Estimates from a network trained on simulations (not simulated directly)

Calculations on the As self-interstitial (As$_\text{i}$) in monoclinic Na$_{3}$BAs$_{2}$ [P2$_{1}$/c, No. 14] with ML-r²SCAN with HSE06 band edges (remark: further charges may be stable) yield a (−1/0) thermodynamic transition level above the valence band edge of 0.89 eV.